1. tetragonal Al4ZnAu (P4/mmm, No. 123): ML-r²SCAN Drude plasma energy ħΩ_p 6.31 eV
2. EuS (Pm-3m), (111) surface: ML-r²SCAN surface formation energy 0.75 J/m^2